Estimates, from a fitted model

The reference value for the ML-estimated elastic stiffness constant C12 of La1.6O3Sm0.4 is 82 GPa.
The reference value for the ML-estimated elastic stiffness constant C12 of Nb0.65Mo0.35 is 147 GPa.